AgMg(110)/MgB-terminated magnesium diboride (10−14) by ML-r2SCAN+rVV10 (remark: this method failed a lab check) -> Wad (capped at 2γ_metal) 1.7 J m⁻²
Fe4InAl3 in Pmmm by ML-r²SCAN -> spin polarisation P(EF) -15 %
HfTi2O6 in P2/c, at a temperature of 300 K by ML-r2SCAN+U -> κ_lat 4 W m-1 K-1
BaPdGa3 in C2/c by ML-r²SCAN -> F_vib(1000 K) -476 meV/atom
Nb2Se(100) [C2/m] grown on potassium telluride (111) [Fm-3m] by ML-r2SCAN+rVV10 -> shortest film–substrate distance 3.1 Å
BaCaLaPd34Rh in R3m by ML-r²SCAN -> atomic volume 17 Å3/atom
YPSe4 in P21/c by ML-r2SCAN with spin–orbit coupling -> conduction band spin-splitting energy 0 meV
Ba4Nb3O12 in P63mc by ML-r²SCAN -> ρλ 133 ×10⁻¹⁶ Ω m²
Ba2Ni(SeO3)2Cl2 in Pnnm by ML-HSE06 -> optical anisotropy Δn 0.07
MgAlPdZn in Pmmm by ML-r²SCAN -> T_Debye 356 K
YMnInO5 in Pbam by ML-r2SCAN+U -> volume magnetization μ0M 0.00 T
AsSi3S6 in P63/mcm by ML-r²SCAN -> tensile modulus 25 GPa
Cd5Te4Se in R3m by ML-r2SCAN+rVV10 and r2SCAN -> highest piezoelectric d constant for shear deformation 5 pC/N
BaRuTeO6 in P-31c by ML-r²SCAN -> zero-point energy (ZPE) 66 meV/atom
SrZnOSe in Cmcm by ML-HSE06 -> estimated smallest direct gap 3.1 eV
V2Fe3Pt3 in P4122 by ML-r²SCAN -> cohesive energy per atom 5.4 eV per atom
CuMoF6 in I4/mmm, (116) surface by ML-r2SCAN+U -> estimated band gap at the surface 0.7 eV
Ag5Pd4 in Immm by ML-r²SCAN -> imaginary part of the interband dielectric function at 5 eV 4.5
rubidium fluoride (100) [Fm-3m] grown on scandium niobate (11-1) [P2/c] by ML-r2SCAN+rVV10 -> interfacial dipole -2.7 eV
Ba2CoHgO4 in P4/mmm by ML-r2SCAN+U -> maximum integrated spin magnetization within an atomic sphere 2.4 Bohr magnetons
Zn3Cu2SiP2O12 in Cc by ML-r²SCAN -> separation of the two highest valence bands in the VBM spin channel 0.01 eV
Mg2Al6Hg2O13 in R3m by ML-r²SCAN -> arithmetic mean of the phonon frequencies 430 cm⁻¹
Ba2Pt5N in I4mm by ML-r²SCAN -> optical reflectivity R at 450 nm 44 %
C17H17NO4Ca in C2 by ML-r2SCAN+rVV10 -> 13 component of the elastic stiffness tensor in Voigt notation 12 GPa